# Values estimated by a neural network for known or invented materials (not first-principles results)

[ML-r2SCAN] monoclinic Fr₃RbW₂O₈ (space group C2/c): valence-band density-of-states effective mass = 15 m₀
[ML-r2SCAN] monoclinic Au₃MgAs₇ (space group P2₁/m): valence-band density-of-states effective mass = 0.8 m₀
[ML-r2SCAN] monoclinic CaIn₂Se₄ (space group P2₁/m): valence-band density-of-states effective mass = 1.5 m₀
[ML-r2SCAN] monoclinic KMg₃Pd(AsO₄)₃ (space group C2/c): valence-band density-of-states effective mass = 8 m₀
[ML-r²SCAN+rVV10] triclinic Si₂₃H₄₅Ge₃O₃ (space group P1): valence-band density-of-states effective mass = 5 m₀
[ML-r²SCAN+U] trigonal Na₂CaCoV₂O₈ (space group P-3): valence-band density-of-states effective mass = 6 m₀
[ML-r2SCAN] triclinic RbK₂TbV₂O₈ (space group P-1): valence-band density-of-states effective mass = 12 m₀
[ML-r2SCAN] tetragonal LaAgCdF₆ (space group P4₂nm): valence-band density-of-states effective mass = 16 m₀